Values estimated by a neural network (not first-principles results):

We ran ML-HSE06 on a learned potential's paths on migration of the Zn vacancy in Hg6Zn2TeO7 in P2_1/c (ion charge: 2, path: the easiest) and found that its migration barrier is 1.5 eV.

We ran ML-r2SCAN+D4 on CsRbNa2Ga4I16 in I4 and found that its shear modulus is 4.6 GPa.

We ran ML-r2SCAN with HSE06 band edges on Nb3Au2 on H-terminated diamond(111) (remark: this method failed a lab check) and found that its electron barrier is 4.8 eV.

When Zn6SeO5 in C2/m is calculated with ML-HSE, the electronic permittivity is 5.2.

We ran ML-r2SCAN, quasi-harmonic to first order on Zn4Sb2O9 in P-3c1 and found that its mean linear thermal expansion at 300 K by r2SCAN is 9 10⁻⁶/K.

When a vacant O site in GaTaO4 (gallium tantalate) in Cmmm is calculated with ML-DD-RSH-CAM (remark: further charges may be stable), the transition level above valence band (0/-1) is 4.5 eV.

We ran ML-HSE on Ga on Cu's site in CuHg2GaS4 in Pmn21 (remark: further charges may be stable) and found that its transition level above valence band (+1/0) is 1.0 eV.

When AsCrSe3 in P21/m is calculated with ML-r2SCAN+rVV10 (remark: without LO-TO splitting), the highest zone-center phonon is 297 cm⁻¹.